Estimates for ideal, clean interfaces

formula & functional & remark & result \\
\hline
Pnma SrCaSn(100) on Fm-3m TbN(100) & ML-r²SCAN+rVV10 & - & ideal work of separation (W_sep) 0.82 J/m^2 \\
bcc W(110)/orthorhombic CaAg(001) interface & ML-r²SCAN+rVV10 & - & ideal work of separation (W_sep) 2.43 J/m^2 \\
fcc Pt(110)/orthorhombic AgCuS(001) interface & ML-r²SCAN+rVV10 & this method failed a lab check: work of separation & ideal work of separation (W_sep) 2.8 J/m^2 \\
hexagonal Be(10-11)/WC-type ZrTe(10-11) interface & ML-r²SCAN+rVV10 & - & ideal work of separation (W_sep) 2.29 J/m^2 \\
rhombohedral RbTbSe2(10-11)/hexagonal ZnO(10-10) interface & ML-r²SCAN+rVV10 & - & ideal work of separation (W_sep) 0.59 J/m^2 \\
Cmcm BaPd(111) on Cmcm Ta3N5(001) & ML-r²SCAN+rVV10 & this method failed a lab check: work of separation & ideal work of separation (W_sep) 2.03 J/m^2 \\
Mo-terminated CuAl2-type Mo2B(001) covered by Sc(0001) & ML-r²SCAN+rVV10 & this method has passed no lab check, and failed one on pairs that react & separation work 4.15 J/m^2 \\
orthorhombic Ag2BaSnSe4(001)/ferroelectric orthorhombic HfO2(100) interface & ML-r²SCAN+rVV10 & - & ideal work of separation (W_sep) 0.66 J/m^2 \\
B27-TiB(001)/tetragonal TiAl(001) interface & ML-r²SCAN+rVV10 & - & ideal work of separation (W_sep) 4.67 J/m^2 \\
cubic BaMoO3(100)/cubic SrO(100) interface & ML-r²SCAN+rVV10 & this method failed a lab check: work of separation & ideal work of separation (W_sep) 1.53 J/m^2 \\
rock-salt PaN(111)/orthorhombic PdGe(011) interface & ML-r²SCAN+rVV10 & - & ideal work of separation (W_sep) 3.47 J/m^2 \\
cubic FeCo(110)/cubic LaRu2(110) interface & ML-r²SCAN+rVV10 & - & ideal work of separation (W_sep) 3.76 J/m^2 \\
Be(0001) on Ta2C(01−11) (anti-CdI2 structure) & ML-r²SCAN+rVV10 & this method has passed no lab check, and failed one on pairs that react & separation work 3.69 J/m^2 \\
Mo-terminated A15-type Mo3Si(110) covered by Pb(111) & ML-r²SCAN+rVV10 & this method has passed no lab check, and failed one on pairs that react & separation work 2.52 J/m^2 \\
TiSi2(010) [Fddd]/hexagonal Hf(0001) interface & ML-r²SCAN+rVV10 & - & ideal work of separation (W_sep) 3.83 J/m^2 \\
cubic ZrRh3(111)/cubic LaPt2(111) interface & ML-r²SCAN+rVV10 & - & ideal work of separation (W_sep) 3.92 J/m^2 \\
orthorhombic Ti9Se2(100)/cubic TiRu(100) interface & ML-r²SCAN+rVV10 & - & ideal work of separation (W_sep) 5.77 J/m^2 \\
monoclinic tungsten trioxide-type WO3(−101) covered by Mg(0001) & ML-r²SCAN+rVV10 & this method failed a lab check: a work of adhesion's change between two substrates & separation work 1.66 J/m^2 \\
tetragonal TiH2(112)/c-BN(110) interface & ML-r²SCAN+rVV10 & this method failed a lab check: work of separation & ideal work of separation (W_sep) 1.46 J/m^2 \\
tetragonal ScVO4(110)/rhombohedral BaGeF6(11-20) interface & ML-r²SCAN+rVV10 & - & ideal work of separation (W_sep) 0.38 J/m^2 \\
hexagonal YCu5(10-10)/bcc W(110) interface & ML-r²SCAN+rVV10 & - & ideal work of separation (W_sep) 3.41 J/m^2 \\
AlB2-type YSi2(10-10)/cubic InP(100) interface & ML-r²SCAN+rVV10 & this method failed a lab check: work of separation & ideal work of separation (W_sep) 1.95 J/m^2 \\
η′-Cu6Sn5(100)/B20 PdGa(100) interface & ML-r²SCAN+rVV10 & - & ideal work of separation (W_sep) 1.91 J/m^2 \\
trigonal Zr5Te6(10-10)/1T-PtTe2(0001) interface & ML-r²SCAN+rVV10 & - & ideal work of separation (W_sep) 0.41 J/m^2 \\
tetragonal Ba2ZnN2(110)/orthorhombic Ba2ZnBi2(110) interface & ML-r²SCAN+rVV10 & - & ideal work of separation (W_sep) 0.58 J/m^2 \\
cubic SrHg(110)/PbFCl-type LaSF(101) interface & ML-r²SCAN+rVV10 & this method failed a lab check: work of separation & ideal work of separation (W_sep) 0.9 J/m^2 \\
tetragonal MoO2(100)/cubic SrS(100) interface & ML-r²SCAN+rVV10 & this method failed a lab check: work of separation & ideal work of separation (W_sep) 0.61 J/m^2 \\
Im-3m Cs(100) on P63/mmc ZrNi3(0001) & ML-r²SCAN+rVV10 & - & ideal work of separation (W_sep) 1.08 J/m^2 \\
P63/mmc Ta4AlC3(0001) on Cmce CoGe2(110) & ML-r²SCAN+rVV10 & - & ideal work of separation (W_sep) 4 J/m^2 \\
Au(111) on TiAl-ended Ti3AlN(001) (antiperovskite structure) & ML-r²SCAN+rVV10 & this method has passed no lab check, and failed one on pairs that react & separation work 2.97 J/m^2 \\
P6222 TaGe2(10-10) on Fm-3m NaBr(110) & ML-r²SCAN+rVV10 & this method failed a lab check: work of separation & ideal work of separation (W_sep) 0.63 J/m^2 \\
orthorhombic Ti6Ge5(110)/c-BN(110) interface & ML-r²SCAN+rVV10 & this method failed a lab check: work of separation & ideal work of separation (W_sep) 1.52 J/m^2 \\